Estimated by a model fitted to DFT

sphalerite-type cadmium(II) telluride, Nb-vacancy pair (Nb$_{Cd}$–Va$_{Cd}$) by ML-estimated HSE06 -> binding energy of the complex ((Nb$_{Cd}$-Va$_{Cd}$)[-1] formed from Nb$_{Cd}$[+1] + Va$_{Cd}$[-2], positive = bound) 0.61 eV
rhombohedral lanthanum aluminium oxide, Nb-K pair (Nb$_{La}$–K$_{i}$) by ML-estimated HSE06 -> binding energy of the complex (E$_{F}$ at the VBM, positive = bound) 0.1 eV
wurtzite beryllium monoxide, As hopping between interstitial positions, q = +3 by ML-HSE06 -> migration barrier 2.07 eV
HfO2 (space group Pca21), Ta on Hf's site next to Te on O's site by ML-estimated HSE06 (remark: shallow levels aren't counted) -> (+5/+3) level relative to the valence band maximum 1.06 eV